crystal  symmetry  case  functional  remark  result
a-In2O3-SiO2-GeO2 (29.2 mol% SiO2 and 24.8 mol% GeO2, balance In2O3)  -  -  ML-r2SCAN+rVV10  a learned potential made the glass  Young's modulus of elasticity 92 GPa
Er3Si5 on a diamond(110) substrate  -  -  ML-DFT-r2SCAN  -  interfacial energy per unit area (γ_int) 3.59 J/m^2
RuAl(110) on PtCoO2(11−20)  -  -  ML-r2SCAN+rVV10  this method failed a lab check  work of interfacial separation per unit area 3.10 J/m^2
Sr2VAg2Te3F9  R3  -  ML-r2SCAN+U  -  bulk modulus B0 34.0 GPa
BaPuO3 (barium plutonate)  P21/c  (001)-oriented surface, from the bulk band edges  ML-DFT-HSE06  -  IP 4.20 eV
amorphous Ni87B13  -  -  ML-DFT-r2SCAN  a learned potential made the glass  volumetric mass density 8.67 g/cm3
FIrAs2 (001)  Cmcm  -  ML-r2SCAN+rVV10  -  work function Φ 5.41 eV
a-Y2O3-La2O3-TiO2 (32.5 mol% Y2O3 and 26.2 mol% La2O3, balance TiO2)  -  -  ML-r2SCAN with HSE06's shift  a learned potential made the glass; this method failed a lab check  predicted Tauc gap energy ET 4.63 eV
amorphous Sb50Bi40P10 oxide  -  -  ML-r2SCAN+rVV10  a learned potential made the glass  Young's modulus of elasticity 57 GPa
C4H6N6O3  C2/c  -  ML-r2SCAN+rVV10  -  electron effective mass m* 9.0 mₑ
NaLaCr2O8  Pmn21  -  ML-r2SCANh  -  high-frequency dielectric constant ε∞ 3.34
AgMg(110) on LaInO3(001)  -  -  ML-r2SCAN+rVV10  this method failed a lab check  work of interfacial separation per unit area 1.64 J/m^2
ScHf2Ti3N6  C2/m  -  ML-DFT-r2SCAN  -  shear modulus G 185 GPa
Ca3Si2O7  P21/c  Ca and Si on each other's sites, charge: 0  ML-DFT-r2SCAN  -  antisite pair formation energy (nearby sites) 4.86 eV
Sc2Mg3Al2  Cmmm  -  ML-DFT-r2SCAN  -  heat of formation -0.22 eV/atom
P-3m1 Ho2O2Se(0001)/C2/c BiO2(001) stack  -  -  ML-r2SCAN+rVV10 with HSE06 band edges  4f levels left out  band offset VBM(film) − VBM(substrate) 1.97 eV
LaBi12Sc11O36  P1  -  ML-DFT-r2SCAN  -  heat of formation -2.53 eV/atom
Fm-3m InTe(100) on R-3m RbErS2(10-14), fit 3  -  -  ML-r2SCAN+rVV10 with HSE06 band edges  this method failed a lab check; 4f levels left out  n-type Schottky barrier 1.49 eV
Nb5Ti2N2 (10-1)  C2/m  -  ML-DFT-PBEsol  -  work function Φ 3.77 eV
CaSi on an InAlAs2(110) substrate  -  -  ML-DFT-r2SCAN  -  interfacial energy per unit area (γ_int) -0.45 J/m^2
Ca2Re3Si4B3  Pmmn  -  ML-DFT-r2SCAN  -  heat of formation -0.42 eV/atom
Mg6Be2Zn4Hg3Se15  P21/c  -  ML-r2SCAN+rVV10  -  hole effective mass 1.11 mₑ
AgTiO2  Cmc21  -  ML-r2SCAN+U  -  heat of formation -2.36 eV/atom
HfGa4  I4/mmm  -  ML-DFT-r2SCAN  -  heat of formation -0.20 eV/atom